inverse spinel magnesium indium oxide (space group #91), Pt on the Mg site (Pt_Mg) by an ML model of the study of a defect (r2SCAN, against HSE06's band edges) (remark: further charges may be stable) => defect's formation energy in mid-gap, under the growth that favours it -0.3 eV
enargite-type copper thiophosphate, F on the S site (F_S), growth conditions most conducive to defect formation by ML-r2SCAN with HSE06 band edges (remark: further charges may be stable) => formation energy with Fermi level in mid gap 1.5 eV
Ba2Zn3Se5 (space group #29), Ba on the Zn site (Ba_Zn), growth conditions most conducive to defect formation by ML-r2SCAN+rVV10 with HSE06 band edges (remark: further charges may be stable) => formation energy with Fermi level in mid gap 1.9 eV
CuSn2O5 (space group #63), Sb on the Sn site (Sb_Sn), growth conditions most conducive to defect formation by ML-r2SCAN with HSE06 band edges (remark: further charges may be stable) => formation energy with Fermi level in mid gap -0.6 eV
KSb (space group #14), Ge on the Sb site (Ge_Sb), growth conditions most conducive to defect formation by ML-r2SCAN+rVV10 with HSE06 band edges (remark: further charges may be stable) => formation energy with Fermi level in mid gap 0.5 eV
tin disulfide (space group #14), Sn on the S site (Sn_S), growth conditions most conducive to defect formation by ML-r2SCAN with HSE06 band edges (remark: further charges may be stable) => formation energy with Fermi level in mid gap 1.4 eV
Sc2S3 (space group Fddd), Zn on Sc's site, in the growth that favours it most by ML-r2SCAN with HSE06 band edges (remark: further charges may be stable) => formation energy with Fermi level in mid gap 1.2 eV
Ba4TeO3 (space group #160), K on the Ba site (K_Ba), growth conditions most conducive to defect formation by ML-r2SCAN+rVV10 with HSE06 band edges (remark: further charges may be stable) => formation energy with Fermi level in mid gap -0.1 eV
Ca4As3 (space group #55), Gd on the Ca site (Gd_Ca) by an ML model of the study of a defect (r2SCAN, against HSE06's band edges) (remark: further charges may be stable) => defect's formation energy in mid-gap, under the growth that favours it 0.1 eV
ordered In0.875Ga0.125P (space group #216), In self-interstitial (In_i), growth conditions most conducive to defect formation by ML-r2SCAN+rVV10 with HSE06 band edges (remark: further charges may be stable) => formation energy with Fermi level in mid gap 2.6 eV
CdCa2S3 (space group #9), Cd on the Ca site (Cd_Ca), growth conditions most conducive to defect formation by ML-r2SCAN with HSE06 band edges (remark: further charges may be stable) => formation energy with Fermi level in mid gap 0.0 eV
Sr6TiO8 (space group Fm-3m), Nb on Ti's site, in the growth that favours it most by ML-r2SCAN with HSE06 band edges (remark: further charges may be stable) => formation energy with Fermi level in mid gap -1.4 eV
AgMg2InS4 (space group I-42m), Sr on Ag's site, in the growth that favours it most by ML-r2SCAN with HSE06 band edges (remark: further charges may be stable) => formation energy with Fermi level in mid gap 1.2 eV
AgSc5S8 (space group #12), F on the S site (F_S), growth conditions most conducive to defect formation by ML-r2SCAN with HSE06 band edges (remark: further charges may be stable) => formation energy with Fermi level in mid gap 1.0 eV
ordered Mg0.25Cd0.75Te (space group #38), H interstitial (H_i), growth conditions most conducive to defect formation by ML-r2SCAN+rVV10 with HSE06 band edges (remark: further charges may be stable) => formation energy with Fermi level in mid gap 2.0 eV
arsenic telluride (space group #12), I on the Te site (I_Te), growth conditions most conducive to defect formation by ML-r2SCAN+rVV10 with HSE06 band edges (remark: further charges may be stable) => formation energy with Fermi level in mid gap 1.2 eV
Ag2HgSiS4 (space group #31), F on the S site (F_S), growth conditions most conducive to defect formation by ML-r2SCAN with HSE06 band edges (remark: further charges may be stable) => formation energy with Fermi level in mid gap 0.7 eV
Sm2SiO4Te (space group Pbcm), O vacancy, in the growth that favours it most by ML-r2SCAN with HSE06 band edges (remark: further charges may be stable) => formation energy with Fermi level in mid gap 1.4 eV
LaCuSe2 (space group #14), Br on the Se site (Br_Se), growth conditions most conducive to defect formation by ML-r2SCAN with HSE06 band edges (remark: further charges may be stable) => formation energy with Fermi level in mid gap 0.9 eV
ZnAu2Cl8 (space group P21/c), Zn vacancy, in the growth that favours it most by ML-r2SCAN with HSE06 band edges (remark: further charges may be stable) => formation energy with Fermi level in mid gap 1.5 eV
chalcopyrite-type zinc tin antimonide, H interstitial (H_i), growth conditions most conducive to defect formation by ML-r2SCAN+rVV10 with HSE06 band edges (remark: further charges may be stable) => formation energy with Fermi level in mid gap 1.8 eV
C14H8AuFeN7 (space group C2/m), C on N's site, in the growth that favours it most by ML-r2SCAN with HSE06 band edges (remark: further charges may be stable) => formation energy with Fermi level in mid gap 1.0 eV
Rb2BeSiSe4 (space group #5), Ba on the Rb site (Ba_Rb) by an ML model of the study of a defect (r2SCAN+rVV10, against HSE06's band edges) (remark: further charges may be stable) => defect's formation energy in mid-gap, under the growth that favours it 0.8 eV
ordered Hg0.75Zn0.25S (space group #215), Fe on the Zn site (Fe_Zn), growth conditions most conducive to defect formation by ML-r2SCAN+rVV10 with HSE06 band edges (remark: further charges may be stable) => formation energy with Fermi level in mid gap -0.1 eV
Cs3Ta2Ag3As2S9 (space group P-1), Ag vacancy, in the growth that favours it most by ML-r2SCAN+rVV10 with HSE06 band edges (remark: further charges may be stable) => formation energy with Fermi level in mid gap 0.2 eV
InZrSe3 (space group R-3), interstitial Se, in the growth that favours it most by ML-r2SCAN with HSE06 band edges (remark: further charges may be stable) => formation energy with Fermi level in mid gap 1.2 eV
BaTiO3 (space group R3m), interstitial Ni, in the growth that favours it most by ML-r2SCAN with HSE06 band edges (remark: further charges may be stable) => formation energy with Fermi level in mid gap 2.3 eV
BaInTaO5 (space group C2/c), Ta on In's site, in the growth that favours it most by ML-r2SCAN with HSE06 band edges (remark: further charges may be stable) => formation energy with Fermi level in mid gap -1.2 eV
Nb2S9 (space group P-1), F on S's site, in the growth that favours it most by ML-r2SCAN+rVV10 with HSE06 band edges (remark: further charges may be stable) => formation energy with Fermi level in mid gap 0.3 eV
GaB3O6 (space group R-3), interstitial P by an ML model of the study of a defect (r2SCAN, against HSE06's band edges) (remark: further charges may be stable) => defect's formation energy in mid-gap, under the growth that favours it 5.8 eV
ordered Mg0.5Zn0.5SnAs2 (space group #82), Li on the Mg site (Li_Mg), growth conditions most conducive to defect formation by ML-r2SCAN+rVV10 with HSE06 band edges (remark: further charges may be stable) => formation energy with Fermi level in mid gap 0.5 eV
ordered PbTe0.5S0.5 (space group #166), Te vacancy (V_Te), growth conditions most conducive to defect formation by ML-r2SCAN with HSE06 band edges (remark: further charges may be stable) => formation energy with Fermi level in mid gap 0.8 eV